Estimates for ideal, clean interfaces

With estimated r2SCAN+rVV10, we obtain for Pnma ZrPtGe(100) on R-3m PtCoO2(0001) an interface separation energy of 6.11 J m⁻². With estimated r2SCAN+rVV10, we obtain for Os(10$\bar{1}$1) with a Tl(0001) overlayer an interface separation energy of 2.56 J m⁻². With estimated r2SCAN+rVV10, we obtain for RuSb$_{2}$(110) with a β-MoTe$_{2}$(001) overlayer (remark: this method failed a lab check: work of separation) an interface separation energy of 0.38 J m⁻². Calculations on Sb(0001) with a V$_{2}$GaC(10$\bar{1}$0) overlayer with estimated r2SCAN+rVV10 yield an interface separation energy of 0.74 J m⁻². Calculations on Pm-3m PdCu3(100) on Im-3m Mo(110) with estimated r2SCAN+rVV10 yield an interface separation energy of 4.15 J m⁻². With estimated r2SCAN+rVV10, we obtain for P4/mbm Hf3Si2(100) on Cmcm BaPd(010) an interface separation energy of 1.67 J m⁻². With estimated r2SCAN+rVV10, we obtain for P63/mmc Co(10-10) on R-3m RbNdSe2(10-11) (remark: this method failed a lab check: work of separation) an interface separation energy of 1.04 J m⁻². Calculations on Au(111) with a SrRuO$_{3}$(100) overlayer with estimated r2SCAN+rVV10 yield an interface separation energy of 1.12 J m⁻². With estimated r2SCAN+rVV10, we obtain for ScAlN$_{2}$(010) [wurtzite (10-10)] with a tetragonal ZrO$_{2}$(001) overlayer an interface separation energy of 2.09 J m⁻². Calculations on FePt(001) with a SrTl(110) overlayer with estimated r2SCAN+rVV10 yield an interface separation energy of 2.64 J m⁻². With estimated r2SCAN+rVV10, we obtain for NbIr(101) with an YCo$_{5}$(0001) overlayer an interface separation energy of 4.64 J m⁻². Calculations on RuAl(111) with a NiSi$_{2}$(110) overlayer with estimated r2SCAN+rVV10 yield an interface separation energy of 4.56 J m⁻². Calculations on Zr$_{5}$Te$_{4}$(110) with a ZrMo$_{2}$(100) overlayer with estimated r2SCAN+rVV10 yield an interface separation energy of 2.15 J m⁻². With estimated r2SCAN+rVV10, we obtain for CaMg$_{2}$As$_{2}$(0001) with a RuO$_{2}$(100) overlayer (remark: this method failed a lab check: work of separation) an interface separation energy of 1.38 J m⁻². With estimated r2SCAN+rVV10, we obtain for Rb$_{2}$SnCl$_{6}$(111) with a MgCl$_{2}$(0001) overlayer an interface separation energy of 0.22 J m⁻². With estimated r2SCAN+rVV10, we obtain for P42/m PdS(110) on I-42d ZnSnSb2(110) an interface separation energy of 0.97 J m⁻². With estimated r2SCAN+rVV10, we obtain for Ni$_{3}$P(110) with a SrSn(111) overlayer an interface separation energy of 1.7 J m⁻². Calculations on LiTa$_{3}$O$_{8}$(110) with a SrCaSn(100) overlayer with estimated r2SCAN+rVV10 yield an interface separation energy of 1.2 J m⁻². Calculations on Pm-3m TbMg(110) on Cmcm YSi(010) with estimated r2SCAN+rVV10 yield an interface separation energy of 1.52 J m⁻². With estimated r2SCAN+rVV10, we obtain for AlSb(111)B with a SrCaGe(100) overlayer an interface separation energy of 1.39 J m⁻². With estimated r2SCAN+rVV10, we obtain for I41/amd YVO4(100) on F-43m InSb(110) an interface separation energy of 0.63 J m⁻². With estimated r2SCAN+rVV10, we obtain for TaTe$_{4}$(100) with a TiRu(100) overlayer an interface separation energy of 2.46 J m⁻². With estimated r2SCAN+rVV10, we obtain for Immm Ti3B4(001) on Pnma PtSi(011) an interface separation energy of 3.33 J m⁻². With estimated r2SCAN+rVV10, we obtain for Pm-3m LaZn(110) on Fm-3m InTe(100) an interface separation energy of 1.49 J m⁻².